Surrogate-model predictions

[ML-predicted r2SCAN+rVV10] hexagonal PtSb(10-11)/hexagonal Ni3N(0001): interface separation energy = 3.01 J m⁻²
[ML-predicted r2SCAN+rVV10] monoclinic CoGe(100)/hexagonal V2GaC(0001): interface separation energy = 4.55 J m⁻²
[ML-predicted r2SCAN+rVV10] Cmcm ZrSi(001) on Cmcm HfSi2(021): interface separation energy = 2.62 J m⁻²
[ML-predicted r2SCAN+rVV10] rhombohedral TlBiS2(10-14)/tetragonal CdZnTe2(100) [zincblende (110)]: interface separation energy = 0.51 J m⁻²
[ML-predicted r2SCAN+rVV10] hexagonal TaSi2(10-10)/cubic Si(110) (remark: this method failed a lab check: work of separation): interface separation energy = 2.9 J m⁻²
[ML-predicted r2SCAN+rVV10] tetragonal Pt3Ge(112)/hexagonal Si3N4(10-10) (remark: this method failed a lab check: work of separation): interface separation energy = 2.55 J m⁻²
[ML-predicted r2SCAN+rVV10] orthorhombic Sr3SiO(100)/cubic Sr3BiN(110): interface separation energy = 1.68 J m⁻²
[ML-predicted r2SCAN+rVV10] Zr(0001)/Al-terminated Ti3AlC2(0001) interface (remark: this method has passed no lab check, and failed one on pairs that react): work of interfacial separation per unit area = 3.48 J m⁻²
[ML-predicted r2SCAN+rVV10] cubic LaTe(100)/tetragonal BaNb7O9(001): interface separation energy = 1.2 J m⁻²
[ML-predicted r2SCAN+rVV10] tetragonal WSi2(001)/cubic SnTe(100) (remark: this method failed a lab check: work of separation): interface separation energy = 1.56 J m⁻²
[ML-predicted r2SCAN+rVV10] orthorhombic NiGe(011)/hexagonal V2GaC(0001): interface separation energy = 3.79 J m⁻²
[ML-predicted r2SCAN+rVV10] tetragonal CoPt(001)/tetragonal Ag2ZnSnS4(001) (remark: this method failed a lab check: work of separation): interface separation energy = 2.75 J m⁻²
[ML-predicted r2SCAN+rVV10] P63/mmc BN(0001) on F-43m InP(111)B: interface separation energy = 0.27 J m⁻²
[ML-predicted r2SCAN+rVV10] orthorhombic IrSi(101)/rhombohedral SrCN2(11-20) (remark: this method failed a lab check: work of separation): interface separation energy = 0.79 J m⁻²
[ML-predicted r2SCAN+rVV10] Pm-3m Ti3AlC(110) on F-43m NbRuSb(100) (remark: this method failed a lab check: work of separation): interface separation energy = 3.43 J m⁻²
[ML-predicted r2SCAN+rVV10] Y(0001)/InTaO4(−111) interface (remark: this method failed a lab check: a work of adhesion's change between two substrates): work of interfacial separation per unit area = 3.63 J m⁻²